ML estimates (not simulated directly).

Q: What does ML-r2SCAN give for a neutral vacancy on the Ir sublattice in Ir$_{4}$Y$_{23}$ in P6$_{3}$/mmc, hexagonal (iridium-rich environment)?
A: The formation energy is 2.93 eV.

Q: What does ML-r2SCAN+rVV10 give for a neutral Ag vacancy in CsAgPt3Se4 in P6/mmm (Ag-rich)?
A: The formation energy is 0.45 eV.

Task: estimate the ML-r2SCAN result for a neutral vacancy on the Se sublattice in Sc$_{12}$BiMg$_{3}$Al$_{5}$Se$_{27}$ in P3, trigonal (selenium-rich environment).
Answer: formation energy 3.55 eV

Task: estimate the ML-r2SCAN result for a neutral vacancy on the Ag sublattice in KAgS in Pnma, orthorhombic (silver-rich environment).
Answer: formation energy 1.21 eV

Task: estimate the ML-r2SCAN result for a neutral W vacancy in NbWO2Cl4 in Cm (W-rich).
Answer: formation energy 3.13 eV

Q: What does ML-r2SCAN give for a neutral vacancy on the Se sublattice in YbCeTi$_{3}$Se$_{6}$S$_{3}$ in C2, monoclinic (selenium-rich environment)?
A: The formation energy is 1.85 eV.

Q: What does ML-r2SCAN give for a neutral vacancy on the O sublattice in monoclinic Ag$_{2}$CO$_{3}$ (oxygen-rich environment)?
A: The formation energy is 3.26 eV.

Task: estimate the ML-r2SCAN+rVV10 result for a neutral vacancy on the U sublattice in Rb$_{2}$Pr$_{2}$U$_{2}$PbSe$_{9}$ in P2/m, monoclinic (uranium-rich environment).
Answer: formation energy 5.22 eV

Q: What does ML-r2SCAN give for a neutral vacancy on the N sublattice in CaGa$_{2}$N$_{2}$ in P$\bar{6}$m2, hexagonal (nitrogen-rich environment)?
A: The formation energy is 3.28 eV.

Q: What does ML-r2SCAN+rVV10 give for a neutral vacancy on the Na sublattice in Na$_{2}$USb$_{2}$S$_{6}$ in C2/m, monoclinic (sodium-rich environment)?
A: The formation energy is 2.89 eV.

Q: What does ML-r2SCAN+rVV10 give for a neutral vacancy on the Y sublattice in NaTl$_{2}$YCl$_{6}$ in P2$_{1}$/c, monoclinic (yttrium-rich environment)?
A: The formation energy is 11.65 eV.

Task: estimate the ML-r2SCAN+rVV10 result for a neutral vacancy on the Te sublattice in In$_{2}$TeS$_{4}$ in P4$_{2}$/mcm, tetragonal (tellurium-rich environment).
Answer: formation energy 1.49 eV

Q: What does ML-r2SCAN give for a neutral vacancy on the Fe sublattice in Sm$_{2}$FeCo$_{3}$ in R$\bar{3}$m, rhombohedral (iron-rich environment)?
A: The formation energy is 1.23 eV.

Q: What does ML-r2SCAN give for a neutral O vacancy in Ca2FeGaPO3 in P4/nmm (O-rich)?
A: The formation energy is 5.20 eV.

Task: estimate the ML-r2SCAN result for a neutral vacancy on the O sublattice in Sr$_{2}$Si$_{7}$O$_{16}$ in R$\bar{3}$, rhombohedral (oxygen-rich environment).
Answer: formation energy 5.94 eV

Task: estimate the ML-r2SCAN result for a neutral vacancy on the B sublattice in B$_{19}$Al$_{17}$Zn$_{25}$ in I$\bar{4}$m2, tetragonal (boron-rich environment).
Answer: formation energy 0.48 eV

Q: What does ML-r2SCAN give for a neutral vacancy on the Cu sublattice in AuCu in Pm$\bar{3}$m, cubic (copper-rich environment)?
A: The formation energy is 0.40 eV.

Q: What does ML-r2SCAN give for a neutral vacancy on the Mo sublattice in Mo$_{5}$Au$_{6}$Ga in Immm, orthorhombic (molybdenum-rich environment)?
A: The formation energy is 0.94 eV.

Task: estimate the ML-r2SCAN result for a neutral vacancy on the Ag sublattice in Ag$_{3}$PSe$_{4}$ in Pmn2$_{1}$, orthorhombic (silver-rich environment).
Answer: formation energy 0.36 eV

Task: estimate the ML-r2SCAN result for a neutral vacancy on the Rh sublattice in Ba$_{2}$Rh$_{2}$Au$_{3}$ in I2$_{1}$3, cubic (rhodium-rich environment).
Answer: formation energy 0.20 eV

Task: estimate the ML-r2SCAN result for a neutral vacancy on the Pd sublattice in Pd$_{6}$Si in Cmcm, orthorhombic (palladium-rich environment).
Answer: formation energy 1.06 eV

Q: What does ML-r2SCAN give for a neutral Se vacancy in Bi4PtSe7 in C2/c (Se-rich)?
A: The formation energy is 1.39 eV.

Task: estimate the ML-r2SCAN result for a neutral O vacancy in H8C7N10O6 in Cc (O-rich).
Answer: formation energy 1.10 eV

Task: estimate the ML-r2SCAN result for a neutral Cu vacancy in CuScSe2 in C2/m (Cu-rich).
Answer: formation energy 0.03 eV